Estimates, from a fitted model

Columns: ML-estimated linear expansion coefficient [ppm/K]; ML-estimated room-temperature thermal conductivity [W/(m K)]; ML-estimated bulk modulus B [GPa]
BiCl2.97F0.03 | 27.3 0.52 19.9
LiH3SO5 | 27.2 1.20 26.0
TiV2H4O9 | 14.4 2.05 48.6
Ge0.85Sn0.15 | 6.8 5.2 71
CaZnO3 | 12.3 2.99 115
ZnH2 (Pbcn) | 23.6 4.36 23.4
BaBr2O2 | 30.8 0.91 28.7
Sr4Lu2Ge4O15 | 9.0 2.41 99